Estimates, from a fitted model

Columns: ML-estimated unit-cell parameter a [Å]; ML-estimated T_m [K]; ML-estimated heat of formation [eV/atom]; ML-estimated Debye characteristic temperature [K]
Ba3InS4Br (space group I4/mcm): 8.5 1573 -2.03 217
CuBiO2Cl (space group I4/mmm): 4.68 1119 -1.13 246
Ge0.543Sn0.405Mn0.0478Zn0.0042Te (space group Fm-3m): 6.8 786 -0.25 188
CeTeAs (space group I4/mmm): 4.47 1788 -1.40 236
LaSb3F12 (space group R-3c): 10.0 705 -2.88 228
Cs3FeI5 (space group I4/mcm): 11.2 747 -1.34 103
Sr3SnN3 (space group P63/m): 9.4 1426 -0.78 329
ScAlSe3 (space group P6_5): 7.3 1449 -1.50 241
Ba0.9Si0.1C2 (space group I4/mmm): 5.70 1429 -0.13 203
Mn3Cu0.71Co0.29N0.88 (space group Pm-3m): 3.89 1383 -0.25 431
VCu13Si3S16 (space group P-43n): 6.8 1286 -0.55 319
Cu4Ag6Se5 (space group P-62c): 8.5 1083 -0.17 172
Sn0.6Al0.4Cu2Ge2 (space group I4/mmm): 5.59 758 -0.01 291
KTa0.9Nb0.1O3 (space group Pm-3m): 4.00 2062 -2.92 497
Ce2.7Nd0.3TlC0.934As0.025 (space group Pm-3m): 5.79 1491 -0.48 199
H7NI4 (space group R3c): 8.9 398 -0.37 135
Ba2Gd3Mn2Co2O12 (space group I4/mmm): 5.42 1835 -2.78 382
Ag3As0.88Sb0.12S3 (space group R3c): 11.3 743 -0.17 136
Ca2.9Lu1.1Bi3 (space group I-43d): 8.9 1566 -0.97 187
K10Mg2Sb4S13 (space group I-43m): 10.1 955 -1.16 203
DyGd2IO4 (space group P4/mmm): 4.22 2318 -3.50 274
NdCoSbO (space group P4/nmm): 4.13 1667 -1.73 300
CaCo0.9Ni1.1As2 (space group I4/mmm): 4.06 1313 -0.66 285
Ti4Cu2N (space group Fd-3m): 11.0 1698 -0.69 433